Estimated by a model fitted to DFT

formula & symmetry & system & theory & result \\
\hline
rhombohedral lanthanum aluminum oxide & R$\bar{3}$c, No. 167 & complex of Sn at the Al position and Cu at the La position (SnAl–CuLa) & ML-predicted HSE06 & binding energy (positive if they attract) (Cu_La(-2) + Sn_Al(+1) → Cu_La–Sn_Al(-1)) 0.65 eV \\
rutile SnO2 & P42/mnm & Zn on Sn's site next to interstitial F & ML-HSE06 & binding energy (positive if they attract) (Zn_Sn(+1) + F_i(+1) → Zn_Sn–F_i(+2)) 0.53 eV \\
2H-WS2 & P63/mmc & interstitial F next to interstitial Na & ML-HSE06 & binding energy (positive if they attract) (F_i(-1) + Na_i(+1) → F_i–Na_i(0)) 0.62 eV \\
corundum (aluminium oxide) & - & complex of Nb at the Al position and Fe at the Al position (NbAl–FeAl) & estimated HSE06 & binding energy (positive if they attract) (Fe_Al(-1) + Nb_Al(0) → Fe_Al–Nb_Al(-1)) 0.54 eV \\
wurtzite gallium(III) nitride & - & complex of a Be interstitial defect and a N vacancy (Be$_{\mathrm{i}}$–V$_{\mathrm{N}}$) & ML-estimated HSE06 & binding energy (positive if they attract) (between neutral defects) 2.69 eV \\
c-boron nitride & - & complex of a H interstitial defect and Mn at the B position (H$_{\mathrm{i}}$–Mn$_{\mathrm{B}}$) & estimated HSE06 & binding energy (positive if they attract) (Mn_B(0) + H_i(+1) → Mn_B–H_i(+1)) 1.55 eV \\
m-hafnium dioxide & - & complex of a Hf vacancy and Br at the O position (VHf–BrO) & ML-HSE06 & binding energy (positive if they attract) (Br_O(+1) + v_Hf(-2) → Br_O–v_Hf(-1)) 3.97 eV \\
magnesia (MgO) & Fm$\bar{3}$m, No. 225 & complex of P at the Mg position and Al at the Mg position (PMg–AlMg) & surrogate HSE06 & binding energy (positive if they attract) (Fermi level at the conduction band's bottom) 1.95 eV \\
tetragonal SrTiO3 & I4/mcm & vacancy of O next to interstitial Ni & ML-predicted HSE06 & binding energy (positive if they attract) (Fermi level at the conduction band's bottom) 0.31 eV \\
cubic indium sesquioxide & - & complex of Te at the O position and P at the In position (TeO–PIn) & ML-predicted HSE06 & binding energy (positive if they attract) (P_In(+2) + Te_O(0) → P_In–Te_O(+2)) 1.03 eV \\
4H-carborundum & P6$_3$mc, No. 186 & complex of a vanadium interstitial defect and vanadium at the Si position & surrogate HSE06 & binding energy (positive if they attract) (Fermi level at the valence band's top) -0.23 eV \\
cubic indium(III) phosphide & F$\bar{4}$3m, No. 216 & complex of antisite P on the In sublattice and As at the In position (PIn–AsIn) & surrogate HSE06 & binding energy (positive if they attract) (between neutral defects) 0.57 eV \\
α-SnO & P4/nmm & N on O's site next to Si on Sn's site & ML-HSE06 & binding energy (positive if they attract) (N_O(-1) + Si_Sn(0) + 2 h⁺ → N_O–Si_Sn(+1)) 0.49 eV \\
zinc-blende Si$_{0.5}$Ge$_{0.5}$ & - & complex of Pt at the Ge position and As at the Si position (PtGe–AsSi), ordered alloy & ML-HSE06 & binding energy (positive if they attract) (As_Si(+1) + Pt_Ge(-1) → As_Si–Pt_Ge(0)) 0.71 eV \\
beta-Ga2O3 & C2/m & interstitial K next to interstitial Mn & ML-estimated HSE06 & binding energy (positive if they attract) (K_i(+1) + Mn_i(+2) → K_i–Mn_i(+3)) -0.62 eV \\
indium gallium zinc oxide (InGaZnO$_4$) & P2/m, No. 10 & complex of Si at the Ga position and Hf at the In position (SiGa–HfIn), ordered alloy & ML-HSE06 & binding energy (positive if they attract) (Hf_In(+1) + Si_Ga(+1) → Hf_In–Si_Ga(+2)) -0.13 eV \\
monoclinic ZrO2 & P21/c & Ba on Zr's site next to P on O's site & ML-HSE06 & binding energy (positive if they attract) (Ba_Zr(0) + P_O(+5) → Ba_Zr–P_O(+5)) 3.67 eV \\
2H-aluminium nitride & - & complex of an O interstitial defect and Ba at the Al position (O$_{\mathrm{i}}$–Ba$_{\mathrm{Al}}$) & surrogate HSE06 & binding energy (positive if they attract) (Ba_Al(+1) + O_i(0) → Ba_Al–O_i(+1)) 1.32 eV \\
cubic scandium(III) oxide & - & complex of Sb at the Sc position and F at the O position (SbSc–FO) & surrogate HSE06 & binding energy (positive if they attract) (F_O(+1) + Sb_Sc(0) → F_O–Sb_Sc(+1)) 0.39 eV \\
ceria (cerium(IV) oxide) & - & complex of La at the Ce position and In at the Ce position (LaCe–InCe) & ML-estimated HSE06 & binding energy (positive if they attract) (Fermi level at mid-gap) 0.14 eV \\
cubic diamond (carbon) & - & complex of a C self-interstitial and a substitutional O dopant (C$_{\mathrm{i}}$–O$_{\mathrm{C}}$) & surrogate HSE06 & binding energy (positive if they attract) (O_C(+1) + C_i(+1) → O_C–C_i(+2)) 3.81 eV \\
zircon-type hafnium orthosilicate & - & complex of Mg at the Hf position and Al at the Si position (MgHf–AlSi) & ML-HSE06 & binding energy (positive if they attract) (Al_Si(-1) + Mg_Hf(-2) → Al_Si–Mg_Hf(-3)) -0.74 eV \\
zinc-blende ZnTe & - & complex of In at the Zn position and Cl at the Te position (InZn–ClTe) & estimated HSE06 & binding energy (positive if they attract) (Cl_Te(+1) + In_Zn(+1) → Cl_Te–In_Zn(+2)) -0.16 eV \\
wurtzite beryllia & P6$_3$mc, No. 186 & complex of Re at the Be position and Na at the Be position (ReBe–NaBe) & estimated HSE06 & binding energy (positive if they attract) (Na_Be(-1) + Re_Be(-3) → Na_Be–Re_Be(-4)) -1.22 eV \\
wurtzite zinc(II) oxide & P6$_3$mc, No. 186 & complex of a N interstitial defect and Ga at the Zn position (N$_{\mathrm{i}}$–Ga$_{\mathrm{Zn}}$) & ML-estimated HSE06 & binding energy (positive if they attract) (Ga_Zn(+1) + N_i(-1) → Ga_Zn–N_i(0)) 0.88 eV \\
α-quartz silicon dioxide & - & complex of a Li interstitial defect and As at the O position (Li$_{\mathrm{i}}$–As$_{\mathrm{O}}$) & estimated HSE06 & binding energy (positive if they attract) (As_O(-1) + Li_i(-1) → As_O–Li_i(-2)) 0.54 eV \\
B3 aluminium arsenide & - & complex of Sn at the Al position and K at the Al position (SnAl–KAl) & surrogate HSE06 & binding energy (positive if they attract) (K_Al(0) + Sn_Al(+1) → K_Al–Sn_Al(+1)) 0.21 eV \\
zinc-blende gallium(III) phosphide & F$\bar{4}$3m, No. 216 & complex of a Na interstitial defect and S at the P position (Na$_{\mathrm{i}}$–S$_{\mathrm{P}}$) & estimated HSE06 & binding energy (positive if they attract) (Fermi level at the conduction band's bottom) -0.04 eV \\
sphalerite-type cadmium(II) telluride & - & complex of a Te vacancy and Y at the Cd position (VTe–YCd) & surrogate HSE06 & binding energy (positive if they attract) (Y_Cd(+1) + v_Te(+2) → Y_Cd–v_Te(+3)) -0.58 eV \\
rutile GeO2 & P42/mnm & C on Ge's site next to Lu on Ge's site & ML-predicted HSE06 & binding energy (positive if they attract) (Fermi level at the valence band's top) 1.19 eV \\
2H-MoS2 & P63/mmc & Hf on Mo's site next to Si on Mo's site & estimated HSE06 & binding energy (positive if they attract) (Fermi level at the valence band's top) 0.37 eV \\
β-Si3N4 & P63/m & Be on Si's site next to Si on N's site & ML-estimated HSE06 & binding energy (positive if they attract) (Be_Si(0) + Si_N(+2) + h⁺ → Be_Si–Si_N(+3)) 7.23 eV \\